Machine-learning estimates, not calculations

Cu3Au(111) on OsO2(101) (rutile structure) by ML-r2SCAN+rVV10 (remark: this method has passed no lab check, and failed one on pairs that react) -> separation work 1.9 J/m^2
MgS(100) [Fm-3m]/BaHfN2(001) [P4/nmm] by ML-r2SCAN+rVV10 -> ideal work of separation (W_sep) 0.6 J/m^2
BaPd(010) [Cmcm]/Li2Te(110) [Fm-3m] by ML-r2SCAN+rVV10 (remark: this method failed a lab check: work of separation) -> ideal work of separation (W_sep) 0.5 J/m^2
Pm-3m YZn(100) on P-4m2 InGaP2(001) [zincblende (100)] by ML-r2SCAN+rVV10 (remark: this method failed a lab check: work of separation) -> ideal work of separation (W_sep) 2.7 J/m^2